* Y2C on InAlP2(110): ML-r²SCAN with HSE06 band edges (remark: this method failed a lab check) Schottky barrier height for electrons 0.81 eV
* ScAg4–SiGe(110) interface: ML-r²SCAN with HSE06 band edges (remark: this method failed a lab check) Schottky barrier height for electrons 0.54 eV
* MoN–Ge(001) interface: ML-r²SCAN with HSE06 band edges (remark: this method failed a lab check) Schottky barrier height for electrons 0.66 eV
* ZrZn2–SiGe(110) interface: ML-r²SCAN with HSE06 band edges (remark: this method failed a lab check) Schottky barrier height for electrons 0.53 eV
* Ta5B6–InAlAs2(001) interface: ML-r²SCAN with HSE06 band edges (remark: this method failed a lab check) Schottky barrier height for electrons 0.65 eV
* Mo2B–diamond(111) interface: ML-r²SCAN with HSE06 band edges (remark: this method failed a lab check) Schottky barrier height for electrons 4.17 eV
* ScPt3–AlGaN2(10-10) interface: ML-r²SCAN with HSE06 band edges (remark: this method failed a lab check) Schottky barrier height for electrons 2.04 eV
* VH2–AlGaN2(000-1) interface: ML-r²SCAN with HSE06 band edges (remark: this method failed a lab check) Schottky barrier height for electrons 1.71 eV